Approximate values: calculated results with some random noise added.

The ΦBn for ThP (100)/Cu2ZnGeTe4 (001) (remark: this method failed a lab check: a barrier's change between two metals on one substrate), according to approximate r2SCAN+rVV10 with HSE06 band edges, is about 0.24 eV.
With approximate r2SCAN+rVV10 with HSE06 band edges, the ΦBn for Fm-3m VN(100) on R-3m NaTlO2(10-14) (remark: this method failed a lab check: a barrier's change between two metals on one substrate) is about -0.3 eV.
Going by approximate r2SCAN with HSE06 band edges, the ΦBn for the ZnO (0001)–MgY interface (remark: this method failed its lab check) should be about -0.3 eV.
The short answer is that the approximate r2SCAN+rVV10 with HSE06 band edges ΦBn for Nb6C5 (021)/cubic PbTiO3 (100) (remark: this method failed a lab check: a barrier's change between two metals on one substrate) is 0.15 eV.
System: the Si (110)–TiIr3 interface (remark: this method failed its lab check); functional: approximate r2SCAN with HSE06 band edges; ΦBn: about 0.51 eV.
Estimated ΦBn for VB2 on Si(110) (remark: this method failed its lab check) (approximate r2SCAN with HSE06 band edges): 0.6 eV.
